Pt2Sn3/AlGaN2 (10-10) contact by ML-r²SCAN → energy per unit interface area 1.80 J m⁻²
TaAl3/ZnO (0001) contact by ML-r²SCAN → energy per unit interface area -3.42 J m⁻²
HfSn on CdS(000-1) by ML-r²SCAN → energy per unit interface area -0.57 J m⁻²
LaPt2/diamond (110) contact by ML-r²SCAN → energy per unit interface area 4.49 J m⁻²